Machine-learning estimates, not calculations

{"formula": "4H-SiC", "case": "B at a C site paired with a F atom occupying a C site", "xc": "ML-estimated HSE06", "remark": "shallow levels aren't counted", "+2/0 level relative to the VBM [eV]": 1.41}
{"formula": "HfO2", "sg": "P21/c", "case": "interstitial manganese diffusion, monoclinic, charge 0", "xc": "ML-estimated r2SCAN", "migration barrier [eV]": 2.64}
{"formula": "alpha-Al2O3", "sg": "R-3c", "case": "substitutional Fe on the Al site directly beside Zn on the Al sublattice", "xc": "ML-predicted HSE06", "remark": "shallow levels aren't counted", "transition level above valence band (+2/+1) [eV]": 0.2}
{"formula": "GeO2", "sg": "P42/mnm", "case": "S(i) in charge state -2, rutile", "xc": "ML-r2SCAN", "migration enthalpy [eV]": 0.67}